Surrogate-model predictions

Cu migration by the vacancy mechanism in Ru in P63/mmc (hcp, on Ru's site, paired with a vacancy of Ru) was studied in ML-r2SCAN, where its long-range migration barrier equals 2.08 eV.
C at an O site paired with a F atom at an interstitial site in litharge-type SnO was studied in ML-predicted HSE06 (remark: shallow levels aren't counted), where its ε(+1/-1) measured down from the conduction band edge equals 0.06 eV.
The S vacancy paired with an extra N atom between lattice sites at nearest-neighbour distance in bulk 2H-MoS2 was studied in ML-predicted HSE06, where its binding energy of the 0 complex equals 2.09 eV.
F substituting O and migrating via a O vacancy with charge +3 in anatase TiO2 was studied in ML-estimated HSE06, where its hopping barrier for long-range diffusion equals 1.3 eV.
A single Co interstitial directly beside C occupying one N site in wurtzite GaN was studied in estimated HSE06 (remark: shallow levels aren't counted), where its transition level above valence band (+1/0) equals 2.11 eV.
Within ML-estimated HSE06, Mo on Cd's site next to P on Te's site in zinc-blende CdTe in F-43m is found to have a binding energy (positive if they attract) (between neutral defects) of 1.3 eV.
In on the Zr site paired with Si at a Zr site in monoclinic ZrO2 was studied in ML-estimated HSE06 (remark: shallow levels aren't counted), where its thermodynamic charge transition level (-2/-3) from the valence band equals 5.05 eV.
Within ML-HSE06, Sr on Al's site next to a vacancy of Al in sapphire (Al2O3) is found to have a binding energy (positive if they attract) (Sr_Al(0) + v_Al(0) → Sr_Al–v_Al(0)) of 2.31 eV.
A complex of Sc substituting for Si and an extra, interstitial Cl atom in diamond cubic Si was studied in ML-HSE06, where its binding energy (positive if they attract) (between neutral defects) equals 1.97 eV.
Within estimated HSE06, a single W vacancy next to substitutional Sc on the W site in 2H-WSe2 is found to have a stabilization energy of the pair in Sc_W(-2) + v_W(-1) → Sc_W–v_W(-3) of 0.4 eV.
Within ML-predicted HSE06, Sc at a site normally held by Hf as a nearest neighbour of interstitial N in polar orthorhombic HfO2 is found to have a pair binding energy for a Fermi level at the host's own trapped hole's level of 0.15 eV.
A Zn_Ge substitution beside substitutional Se on the Ge sublattice in germanium was studied in ML-HSE06, where its neutral complex dissociation energy equals 3.11 eV.